Estimates, from a fitted model

Columns: ML-estimated elastic constant c11 [GPa]; ML-estimated melting point [kelvins]; ML-estimated Debye temperature [K]
SmNi2B2Cu: 270 1511 446
HNbSe3: 49 865 193
IrCe: 150 1800 155
GeMo5P2: 380 2001 437
Fe12O5: 190 1376 330
Fe2.78Ni0.22Se4 (Fd-3m, no. 227): 45 1091 234
In0.63AuB0.37: 130 877 171
VB5H8C4: 68 747 539
Tl0.98Rh0.02: 40 532 79.3
MgRbBr3: 36 816 167
ZnRb3Br5: 24 785 132
K2CoSe2O6: 90 965 314
Ce0.97Er0.03Ru4Sb12: 180 1407 270
Mn2.43Fe0.47Ca0.12Al1.881Ga0.099Si3O12: 310 1688 722
TeF6: 15 262 179
Sn0.9Ge0.1: 73 516 205
Mo3Al7: 290 1896 581
Pt(MoO4)2 (P213): 90 1059 274
Co0.4Fe2.6O4: 270 1661 539
NaH0.8F0.2: 48 829 468
Gd2MnO4 (Fd-3m, no. 227): 190 2150 387
Mo5OB2: 470 2304 496
In0.5Zr0.5N: 360 1973 487
Cd3SiF10: 110 1009 311